{"formula": "cubic Ag2 Li1 Pd1", "sg": "#225", "case": "(211) slab", "xc": "ML-r2SCAN+rVV10", "surface energy [J/m²]": 1.36}
{"formula": "monoclinic Ag8 Ge2 Rb1 Sn4", "sg": "#6", "case": "(011) slab", "xc": "ML-r2SCAN+rVV10", "surface energy [J/m²]": 0.73}
{"formula": "cubic Co3 Ga1", "sg": "#225", "case": "(110) slab", "xc": "ML-r²SCAN", "surface energy [J/m²]": 1.92}
{"formula": "monoclinic Ag1 S1 Te2", "sg": "#8", "case": "(20-1) slab", "xc": "ML-r²SCAN", "surface energy [J/m²]": 0.19}